# Values estimated by a neural network for real and hypothetical materials

Q: What does ML-DFT-r2SCAN give for glassy scandium magnesium silicon titanium oxide (Mg/(Sc+Mg+Si+Ti) = 0.34, Si/(Sc+Mg+Si+Ti) = 0.12, Ti/(Sc+Mg+Si+Ti) = 0.11) (remark: a learned potential made the glass)?
A: The E_form is -3.2 eV per atom.

Task: estimate the ML-r2SCAN+rVV10 result for glassy tantalum titanium oxide (Ti/(Ta+Ti) = 0.16) (remark: a learned potential made the glass).
Answer: elastic modulus 95 GPa

Q: What does ML-DFT-r2SCAN give for calcium copper gallium fluoride (Ca2Cu2GaF12) (P1, #1) (remark: without LO-TO splitting)?
A: The highest optical phonon frequency at Γ is 589 cm^-1.

Q: What does ML-r2SCAN+D3 give for glassy As–S (55 at.% As and 45 at.% S) (remark: a learned potential made the glass)?
A: The predicted gap without tail states is 1.8 eV.

Q: What does ML-r2SCAN+rVV10 with HSE06 band edges give for monolayer SnS2 on Au(111) (remark: this method failed a lab check)?
A: The Φ_Bn is 0.2 eV.

Task: estimate the ML-DFT-r2SCAN result for glassy silicon tantalum oxide (Ta/(Si+Ta) = 0.28) (remark: a learned potential made the glass).
Answer: E_form -2.9 eV per atom

Task: estimate the ML-r2SCAN+U result for Cr2MgO39Te10Zn7 (P1, #1).
Answer: electron effective mass m* 3 mₑ

Q: What does ML-r2SCAN+rVV10 give for glassy tellurium bismuth hafnium silicon oxide (Bi/(Te+Bi+Hf+Si) = 0.44, Hf/(Te+Bi+Hf+Si) = 0.05, Si/(Te+Bi+Hf+Si) = 0.05) (remark: a learned potential made the glass)?
A: The mass density ρ_m is 6.9 g/cm^3.